README: all listed values are machine-learned estimates of what the stated method would give and should not be cited as calculations or measurements. Some random noise has been added.

[ML-estimated DFT-HSE06] The binding energy (positive if they attract) (between neutral defects) for the zinc-barium pair (Zn_Zr–Ba_Hf) in monoclinic ordered Hf₀.₅Zr₀.₅O₂ (Pc, atomically ordered alloy) is 0.7 eV.
The ML-estimated DFT-HSE06 result for the binding energy (positive if they attract) (between neutral defects) of the complex formed by vanadium in an interstitial position and an oxygen monovacancy in baddeleyite (ZrO2) is about 1.21 eV.
We consider the complex formed by Fe replacing Be and F replacing O in wurtzite beryllium oxide, for which the ML-estimated DFT-HSE06 association energy (energy released on pairing) for neutral pair from neutral constituents is 1.46 eV.
The ML-estimated DFT-HSE06 pair binding energy for Sc on the W sublattice and the Sb_W substitutional defect in adjacent positions in the ML WSe₂ lattice (remark: all defects neutral) is about 1.4 eV.
Property: binding energy (positive if bound) for neutral pair from neutral constituents; system: a complex of W-site Ru and S-site Si in tungstenite (WS2) (P63/mmc); ML-estimated DFT-HSE06 value: about 1.3 eV.
Within ML-estimated DFT-HSE06, the pairing energy for neutral defects (energy cost of separating the pair) for Ca on Zr's site next to Cr on Zr's site in monoclinic ZrO2 (P21/c) comes to 1.4 eV.
[ML-estimated DFT-HSE06] The binding energy (positive if they attract) (between neutral defects) for a complex of Ag replacing Ga and Sb replacing P (Ag_Ga–Sb_P) in zinc-blende gallium monophosphide is about 0.0 eV.
The predicted pair binding energy (neutral defects, energy cost of separating the pair) for Sc on In's site next to interstitial Ti in CuAu-I ordered InGaAs2 (P-4m2, an ordered alloy), using ML-estimated DFT-HSE06, is 0.44 eV.
Note on a vacancy of W next to Hf on W's site in 2H-WS2 (P63/mmc): binding energy (positive if they attract) (between neutral defects) with ML-estimated DFT-HSE06 is about 0.0 eV.
For the E_bind (neutral defects, positive means attraction) for the B_{Be}-Si_{O} associate in wurtzite beryllia, the ML-estimated DFT-HSE06 value is 4.2 eV.
